A fitted model's guesses for real and hypothetical materials.

With ML-r²SCAN+rVV10, we obtain for monoclinic TiS3(10-1) covered by fluorite CaF2(110) (remark: this method failed a lab check) an interface separation energy of 0.33 J m⁻².
Calculations on C3H3LiMgO6 (P213) with ML-r²SCAN+U+rVV10 yield a modulus of rigidity (G) of 14.6 GPa.
With ML-r2SCAN, we obtain for Ca2HfGe (Amm2) a bulk modulus of 45.1 GPa.
With ML-r2SCAN, we obtain for YGa6 on Si(110) an interfacial energy γ of 0.50 J m⁻².